Within ML-r2SCAN+U, Th3Pa4Ta2Co2PbO24 [Imm2] is found to have a predicted least direct gap of 1.37 eV. RbTl(H₂PO₄)₂ [P6̄m2, #187] was studied in ML-r²SCAN, where its predicted least direct gap equals 4.81 eV. Within ML-HSE06, Sr₂Sb₂MoWO₁₄ [P2/c, #13] is found to have a predicted least direct gap of 3.97 eV. MnGa₃O₆ [P1̄, #2] was studied in ML-r2SCAN+U, where its predicted least direct gap equals 1.70 eV. Sr₂Sc₂O₅ [P4/mmm, #123] was studied in ML-r²SCAN, where its predicted least direct gap equals 2.54 eV. Na₅TaWSe₈ [C2, #5] was studied in ML-HSE06, where its predicted least direct gap equals 1.79 eV. Within ML-HSE06, Ra2SnGeTe4 [P1] is found to have a predicted least direct gap of 1.65 eV. Within ML-r2SCAN+U, MgNiMo₂O₈ [P2₁/m, #11] is found to have a predicted least direct gap of 3.42 eV. Within ML-HSE06, Mg₆SiO₈ [C2/m, #12] is found to have a predicted least direct gap of 6.78 eV. Cu₂HgGeTeS₃ [Cm, #8] was studied in ML-GW (G0W0@HSE06), where its predicted least direct gap equals 0.82 eV. V₄CuNiF₂₄ [P2₁, #4] was studied in ML-r2SCAN+U+rVV10, where its predicted least direct gap equals 1.75 eV. Within ML-HSE06, LaRhSe₃ [Pnma, #62] is found to have a predicted least direct gap of 0.82 eV. Ba5Ge2N6 [C2/m] was studied in ML-r²SCAN, where its predicted least direct gap equals 1.72 eV. Within ML-r2SCAN+rVV10, Ag₂GeS₃ [P2₁2₁2₁, #19] is found to have a predicted least direct gap of 1.09 eV. Cs6V2GeTe2Se8 [P21/c] was studied in ML-HSE06, where its predicted least direct gap equals 1.84 eV. Ba₃MnTa₂O₉ [P3̄m1, #164] was studied in ML-GW (G0W0@r2SCAN), where its predicted least direct gap equals 3.62 eV. HgBeS₂ [Cm, #8] was studied in ML-HSE06, where its predicted least direct gap equals 2.20 eV. Within ML-HSE06, Ca₅P₂O₂ [P4/mmm, #123] is found to have a predicted least direct gap of 1.89 eV. Within ML-r²SCAN, Li₅CrSe₄ [Immm, #71] is found to have a predicted least direct gap of 1.28 eV. Within ML-HSE06, CoBrCl₂ [Imma, #74] is found to have a predicted least direct gap of 2.15 eV. Within ML-HSE06, Mg2V2Sn2O4F13 [P31c] is found to have a predicted least direct gap of 3.23 eV. Tl₃MnO₃ [P1̄, #2] was studied in ML-r2SCAN+U, where its predicted least direct gap equals 1.27 eV. Within ML-r2SCAN+U, Ba₂WO₅ [Cmce, #64] is found to have a predicted least direct gap of 3.34 eV. Within ML-HSE06, CsRbTl₂Br₈ [I4̄, #82] is found to have a predicted least direct gap of 2.99 eV. BaThTi2O7 [Pm] was studied in ML-r²SCAN, where its predicted least direct gap equals 3.09 eV. Within ML-r²SCAN, AgSc(SO₃)₂ [P6₃/m, #176] is found to have a predicted least direct gap of 3.88 eV. Within ML-r2SCAN+rVV10, PdGeSe₃ [Cmc2₁, #36] is found to have a predicted least direct gap of 0.81 eV. C₇H₁₄ClN₁₀O₆Pr [P1̄, #2] was studied in ML-HSE06 (remark: 4f levels left out), where its predicted least direct gap equals 5.51 eV. Hf₂ZrF₄Ir₂Al₂Si [C2/m, #12] was studied in ML-r²SCAN, where its predicted least direct gap equals 0.94 eV. AcBO3 [Pnma] was studied in ML-r²SCAN, where its predicted least direct gap equals 5.41 eV. CsRbMn₂B₂F₁₂ [P2₁/c, #14] was studied in ML-r2SCAN+U, where its predicted least direct gap equals 4.75 eV. Within ML-HSE06, CaBe₂F₆ [I4/mmm, #139] is found to have a predicted least direct gap of 9.52 eV.